Estimated by a model fitted to DFT

- Fm-3m Pd(100) on Pbca PdSe2(001): estimated r2SCAN+rVV10 (remark: this method failed a lab check: work of separation) work of separation 1.8 J/m²
- RuO2(101) [P4_2/mnm] on TiO2(101) [P4_2/mnm]: estimated r2SCAN+rVV10 (remark: this method failed a lab check: work of separation) work of separation 3 J/m²
- Pnnm Pd2B(010) on Fd-3m Ge(110): estimated r2SCAN+rVV10 (remark: this method failed a lab check: work of separation) work of separation 2.4 J/m²
- InBO3(10-14) [R-3c] on HfO2(010) [Pbca]: estimated r2SCAN+rVV10 work of separation 1.9 J/m²
- TiB(001) [Pnma] on Ga2Te5(121) [I4/m]: estimated r2SCAN+rVV10 (remark: this method failed a lab check: work of separation) work of separation 2.6 J/m²
- SrHg(110) [Pm-3m] on PbS(100) [Fm-3m]: estimated r2SCAN+rVV10 (remark: this method failed a lab check: work of separation) work of separation 1.1 J/m²
- P4/mbm V3B2(110) on P-6m2 WN(10-10): estimated r2SCAN+rVV10 work of separation 4.5 J/m²
- TaO2(100) [P4_2/mnm] on Zr3O(10-11) [R-3c]: estimated r2SCAN+rVV10 work of separation 2.3 J/m²
- Si2N2O(100) [Cmc2_1] on NiF2(101) [P4_2/mnm]: estimated r2SCAN+rVV10 work of separation 2.7 J/m²
- GdAlO3(001) [Pnma] on Lu2Sn2O7(110) [Fd-3m]: estimated r2SCAN+rVV10 work of separation 1.4 J/m²
- Pd2B(101) [Pnnm] on LiPb(01-12) [R-3m]: estimated r2SCAN+rVV10 work of separation 1.9 J/m²
- K2SiF6(110) [Fm-3m] on SrHfO3(101) [Pnma]: estimated r2SCAN+rVV10 work of separation 0.6 J/m²